Calculated results with some random noise added

compound	symmetry	system	theory	remark	result
α-alumina	-	nearest-neighbor Va$_\text{O}$–C$_\text{O}$ pair	approximate HSE06 hybrid DFT	-	E$_{bind}$ (energy cost of separating the pair) for (C$_\text{O}$–Va$_\text{O}$)$^{+1}$ from C$_\text{O}^{0}$ + Va$_\text{O}^{+1}$ 1.67 eV
4H-SiC	P63mc	Cl on C's site next to P on C's site	approximate HSE06 hybrid DFT	-	E$_{bind}$ (energy cost of separating the pair) for neutral defects 0.14 eV
2H-aluminum nitride	-	nearest-neighbor Ti$_\text{Al}$–S$_\text{N}$ pair	approximate HSE06 hybrid DFT	-	E$_{bind}$ (energy cost of separating the pair) for Fermi level in the middle of the gap -0.28 eV
cuprous oxide	Pn$\bar{3}$m, no. 224	nearest-neighbor Na$_\text{Cu}$–N$_\text{O}$ pair	approximate HSE06 hybrid DFT	-	E$_{bind}$ (energy cost of separating the pair) for neutral defects -0.69 eV
monoclinic gallium oxide	-	nearest-neighbor Ti$_\text{Ga}$–S$_\text{O}$ pair	approximate HSE06 hybrid DFT	-	E$_{bind}$ (energy cost of separating the pair) for (S$_\text{O}$–Ti$_\text{Ga}$)$^{0}$ from S$_\text{O}^{0}$ + Ti$_\text{Ga}^{0}$ 0.07 eV
monoclinic zirconia	-	nearest-neighbor N$_\text{O}$–Ge$_\text{Zr}$ pair	approximate HSE06 hybrid DFT	-	E$_{bind}$ (energy cost of separating the pair) for (Ge$_\text{Zr}$–N$_\text{O}$)$^{+4}$ from Ge$_\text{Zr}^{0}$ + N$_\text{O}^{+4}$ 2.21 eV
IGZO	P2/m, no. 10	nearest-neighbor Va$_\text{Ga}$–Li$_\text{Zn}$ pair, ordered alloy structure	approximate HSE06 hybrid DFT	Li_Zn–v_Ga(0) can rearrange into a lower defect; Li_Zn–v_Ga can rearrange into a lower defect; the host may rearrange around v_Ga(0); v_Ga can rearrange into a lower defect	E$_{bind}$ (energy cost of separating the pair) for neutral defects 1.3 eV
alpha-quartz silica	-	nearest-neighbor Hf$_\text{Si}$–F$_\text{O}$ pair	approximate HSE06 hybrid DFT	the host may rearrange around F_O(0)	E$_{bind}$ (energy cost of separating the pair) for neutral defects 1.17 eV
tetragonal tin monoxide	-	nearest-neighbor K$_\text{Sn}$–Ga$_\text{Sn}$ pair	approximate HSE06 hybrid DFT	-	E$_{bind}$ (energy cost of separating the pair) for (Ga$_\text{Sn}$–K$_\text{Sn}$)$^{0}$ from Ga$_\text{Sn}^{+1}$ + K$_\text{Sn}^{-1}$ 0.71 eV
cubic gallium arsenide	-	nearest-neighbor In$_\text{Ga}$–Ga$_\text{As}$ pair	approximate HSE06 hybrid DFT	-	E$_{bind}$ (energy cost of separating the pair) for (Ga$_\text{As}$–In$_\text{Ga}$)$^{-1}$ from Ga$_\text{As}^{-1}$ + In$_\text{Ga}^{0}$ 0.49 eV
hafnium oxide	Pca2$_{1}$, no. 29	nearest-neighbor Sc$_\text{Hf}$–Mg$_\text{Hf}$ pair	approximate HSE06 hybrid DFT	the host may rearrange around Mg_Hf(+1)	E$_{bind}$ (energy cost of separating the pair) for (Mg$_\text{Hf}$–Sc$_\text{Hf}$)$^{0}$ from Mg$_\text{Hf}^{+1}$ + Sc$_\text{Hf}^{-1}$ 0.85 eV
c-silicon	-	nearest-neighbor O$_\text{i}$–N$_\text{i}$ pair	approximate HSE06 hybrid DFT	-	E$_{bind}$ (energy cost of separating the pair) for (N$_\text{i}$–O$_\text{i}$)$^{-1}$ from N$_\text{i}^{-1}$ + O$_\text{i}^{0}$ 0.71 eV
ZB indium phosphide	-	nearest-neighbor Va$_\text{In}$–S$_\text{P}$ pair	approximate HSE06 hybrid DFT	S_P–v_In can rearrange into a lower defect; v_In(0) can rearrange into a lower defect; the host may rearrange around v_In(0); v_In can rearrange into a lower defect	E$_{bind}$ (energy cost of separating the pair) for neutral defects 1.79 eV
rock-salt magnesium oxide	-	nearest-neighbor Ti$_\text{Mg}$–Sc$_\text{Mg}$ pair	approximate HSE06 hybrid DFT	-	E$_{bind}$ (energy cost of separating the pair) for (Sc$_\text{Mg}$–Ti$_\text{Mg}$)$^{+1}$ from Sc$_\text{Mg}^{+1}$ + Ti$_\text{Mg}^{0}$ 0.01 eV
wurtzite zinc oxide	P6$_{3}$mc, no. 186	nearest-neighbor F$_\text{O}$–Ag$_\text{Zn}$ pair	approximate HSE06 hybrid DFT	-	E$_{bind}$ (energy cost of separating the pair) for (Ag$_\text{Zn}$–F$_\text{O}$)$^{+1}$ from Ag$_\text{Zn}^{0}$ + F$_\text{O}^{+1}$ 0.13 eV
cassiterite (tin dioxide)	-	nearest-neighbor Zn$_\text{Sn}$–Al$_\text{Sn}$ pair	approximate HSE06 hybrid DFT	-	E$_{bind}$ (energy cost of separating the pair) for (Al$_\text{Sn}$–Zn$_\text{Sn}$)$^{-2}$ from Al$_\text{Sn}^{-1}$ + Zn$_\text{Sn}^{-1}$ 0.06 eV
hexagonal boron nitride	-	nearest-neighbor H$_\text{i}$–Mg$_\text{B}$ pair	approximate HSE06 hybrid DFT	-	E$_{bind}$ (energy cost of separating the pair) for (Mg$_\text{B}$–H$_\text{i}$)$^{0}$ from Mg$_\text{B}^{-1}$ + H$_\text{i}^{+1}$ 3.33 eV
wurtzite GaN	P63mc	Mg on Ga's site next to Zn on Ga's site	approximate HSE06 hybrid DFT	-	E$_{bind}$ (energy cost of separating the pair) for (Mg$_\text{Ga}$–Zn$_\text{Ga}$)$^{-2}$ from Mg$_\text{Ga}^{-1}$ + Zn$_\text{Ga}^{-1}$ -0.15 eV
2H-MoS2	P63/mmc	Re on Mo's site next to interstitial H	approximate HSE06 hybrid DFT	the donor level of Re_Mo is probably too deep	E$_{bind}$ (energy cost of separating the pair) for (Re$_\text{Mo}$–H$_\text{i}$)$^{+2}$ from Re$_\text{Mo}^{+1}$ + H$_\text{i}^{+1}$ -0.44 eV
zinc-blende AlAs	F-43m	Be on Al's site next to Si on Al's site	approximate HSE06 hybrid DFT	-	E$_{bind}$ (energy cost of separating the pair) for Fermi level in the middle of the gap 0.01 eV